## TlBi2Te (112) surface (#123)
ML-r²SCAN+rVV10 results
work function: 4.13 eV

## Li2(NH3)2Te (#12)
ML-DFT-r2SCAN results
electronic permittivity by r2SCAN: 3.43

## SrMg2P2 (#164)
ML-DFT-r2SCAN results
formation energy: -1.17 eV/atom

## TiN(001) on Na2O(111) (antifluorite structure)
ML-r²SCAN+rVV10 with HSE06 band edges results
electron barrier: 1.09 eV

## K2AlF5·H2O (Cmcm)
ML-DFT-r2SCAN results
electron effective mass: 0.55 m_e

## Ba2Sr4Li2Nb2Al2O15 (#2)
ML-r²SCAN, quasi-harmonic to first order results
mean linear thermal expansion at 300 K by r2SCAN: 12.9 10⁻⁶/K

## Re2B (201) surface (#12)
ML-RPBE results
adsorption energy of O by RPBE: -0.79 eV

## junction between β-Ga2O3 and β-Al1.25In0.5Ga0.25O3, coherently strained to (010)-oriented β-Al0.75In0.25GaO3
an ML model of a dielectric-dependent hybrid+SOC results
remark: this method failed a lab check
electron barrier from the first layer into the second: 0.40 eV

## PtMn2Ge2 (#139)
ML-DFT-r2SCAN results
plasma frequency: 3.64 eV

## Sb3Ag gate electrode on hafnium oxide
ML-DFT-r2SCAN results
remark: a learned potential made the glass
unrelaxed work of separation: 0.31 J/m²

## MnZn4AgAu (#166)
ML-DFT-r2SCAN results
plasma frequency: 5.16 eV

## Sr3P4(110)/chromia(01-12) heterostructure
ML-r²SCAN+rVV10 with HSE06 band edges results
valence offset (film less substrate): 2.32 eV

## K2ZnGeO4 (201) surface (#15)
ML-DFT-r2SCAN results
surface energy: 0.61 J/m2

## KNaTe (Pnma), Sm on K's site
ML-r²SCAN+rVV10 with HSE06 band edges results
remark: further charges may be stable; 4f levels left out
transition level above valence band (+1/0): 2.78 eV

## BeSnAsP (#24)
ML-r²SCAN and r²SCAN+rVV10 results
static dielectric constant: 12.5

## Na15Li5Th3NpN16 (100) surface (#8)
ML-DFT (LDA) results
surface energy: 0.42 J/m2

## V5Cu3Ni9Au5 (#11)
ML-DFT-PBEsol results
shear modulus: 63 GPa

## amorphous Si88Hf12 oxynitride with 33% N
ML-DFT-r2SCAN results
remark: a learned potential made the glass
estimated gap with tail states: 3.05 eV

## Pd5In4Sn (#87)
ML-DFT-r2SCAN results
plasma frequency: 6.58 eV

## H25C19SN5O8 (100) surface (#87), from the bulk band edges
ML-DFT-r2SCAN results
ionization potential: 5.82 eV

## BaCaGa2Si2 (#194)
ML-DFT-r2SCAN results
plasma frequency: 3.54 eV

## amorphous SiO2/HfO2 stack with an oxide layer whose cations are 50% mercury and 50% titanium
ML-DFT-r2SCAN results
remark: a learned potential made the glass; this method failed a lab check; the HfO2 is largely crystalline
threshold shift: -0.571 V

## Cs3Rb4PuBr2Cl9 (#139)
ML-r²SCAN+rVV10 results
electron effective mass: 21.9 m_e

## LiMgNbO4 (P4322), O vacancy
ML-DD-RSH-CAM results
remark: further charges may be stable
transition level above valence band (+1/0): 5.32 eV